A fitted model's guesses for materials that may not exist (not calculations)

We ran ML-r2SCAN+rVV10 on LaYGe10 [Pmma, No. 51] and found that its bulk modulus is 76 GPa.
When CuVO3F [P-1, No. 2] is calculated with ML-HSE06, the electronic permittivity is 4.72.
When Ni23Si6 [Fm-3m] is calculated with ML-PBEsol, the shear modulus is 92 GPa.
We ran ML-r2SCAN with hybrid band edges on amorphous Al1O1.29N0.14 on 3C-SiC (remark: a learned potential made the glass; this method failed a lab check) and found that its electron barrier is 2.29 eV.
We ran ML-r2SCAN with HSE06 band edges on WIr3/AlGaAs2(110) (remark: this method failed a lab check) and found that its electron barrier is 0.72 eV.
When La2Sn5/CdS(000-1) is calculated with ML-r²SCAN, the interface energy is -0.95 J/m².
We ran ML-r2SCAN+rVV10 on TaAlO4 [I41/amd] and found that its static dielectric constant is 17.8.
We ran ML-r2SCAN+rVV10 on TbTa3BiRh8 [P-4m2, No. 115] and found that its shear modulus is 72 GPa.
When a (10-11)-oriented surface of YCa3Sb3 [R-3, No. 148] is calculated with ML-r2SCAN+rVV10, the surface energy is 0.72 J/m2.
We ran ML-r²SCAN on a-SiO2–Al2O3 (88.9 mol% SiO2, 11.1 mol% Al2O3) (remark: a learned potential made the glass) and found that its predicted gap with tail states is 4.99 eV.
When Hf2Au/GaN(10-10) is calculated with ML-r2SCAN with HSE06 band edges (remark: this method failed a lab check), the electron barrier is 0.62 eV.
When Na8SiSn3H24 [I4/mmm] is calculated with ML-r²SCAN, the electronic permittivity by r2SCAN is 3.05.
We ran ML-r2SCAN+rVV10 on Mg2NF(001) deposited on AlF3(01-12) (remark: this method failed a lab check) and found that its work of separation is 0.82 J/m².
We ran ML-r²SCAN on the (012) surface of Be7GeN6 [Pmm2] and found that its surface energy is 1.86 J/m2.
When amorphous silicon yttrium tantalum oxide (Y/(Si+Y+Ta) = 0.26, Ta/(Si+Y+Ta) = 0.12) is calculated with ML-r²SCAN (remark: a learned potential made the glass), the formation energy is -3.14 eV/atom.
We ran ML-r2SCAN+rVV10 on a (001)-oriented surface of DyAgTe2 [P-42_1m, No. 113] (remark: 4f levels left out) and found that its ionization energy is 5.28 eV.